Estimates, from a fitted model

Columns: ML-estimated cell parameter c [Å]; ML-estimated incompressibility [gigapascals]; ML-estimated characteristic Debye temperature [K]; ML-estimated formation energy [eV atom⁻¹]; ML-estimated Vickers hardness [GPa]
SnBi1.1Sb0.9Te4 (R-3m, rhombohedral) = 41.6 34.0 160 -0.25 0.60
Hf0.28Nb0.72B2 (P6/mmm, hexagonal) = 3.90 279 790 -0.84 23
AsBMnO (P4/nmm, tetragonal) = 9.0 83 370 -1.13 6.9
Co6I12Mo (R-3, rhombohedral) = 12.0 17.2 130 -0.29 1.6
PPdSe4Tl (I4/mcm, tetragonal) = 8.7 21.1 150 -0.31 1.2
B6As0.85P0.15 (R-3m, rhombohedral) = 12.6 160 1000 -0.27 28
Cl2S9Sr4V3 (P63, hexagonal) = 8.2 39.2 250 -1.74 2.0
Cr0.39V0.61O2 (P42/mnm, tetragonal) = 5.2 117 580 -2.39 10
Co3Sn2S0.39Se1.61 (R-3m, rhombohedral) = 16.0 100 290 -0.29 4.7
DyGaMgO4 (R-3m, rhombohedral) = 22.4 159 510 -3.12 9
Zr2Al0.33Sn0.67C (P63/mmc) = 18.0 140 450 -0.88 4.3
Bi5La3Li (P63/mcm, hexagonal) = 6.2 56 160 -0.93 2.1
NOSc3 (R-3c, rhombohedral) = 13.8 154 580 -2.21 12
NdMn1.87Co0.13Ge2 (I4/mmm, tetragonal) = 11.1 89 330 -0.57 4.7
Al0.06Sn1.94Y (P6/mmm, hexagonal) = 8.3 62 250 -0.66 2.5
AsOYbZn (P4/nmm, tetragonal) = 9.5 90 270 -1.82 5.6
Ti0.96W0.04B2 (P6/mmm, hexagonal) = 3.40 255 1200 -1.09 27
Zr0.94Pd0.06 (P63/mmc, hexagonal) = 7.2 93 230 -0.14 2.5
DyPd2Si2 (I4/mmm, tetragonal) = 9.8 142 330 -0.93 5.3
Zr6CoIn0.2Sn1.8 (P-62m, hexagonal) = 3.42 109 310 -0.52 6.6
F12Hf3Na2O (R-3m, rhombohedral) = 20.8 77 320 -3.86 4.1
CGaMn2 (P63/mmc, hexagonal) = 11.7 145 480 -0.15 4.8
Ce10Ga5S4 (I4/mcm) = 9.8 65 230 -1.31 3.5
Al2B2F2O6Pt (I41/amd, tetragonal) = 9.0 140 580 -2.74 12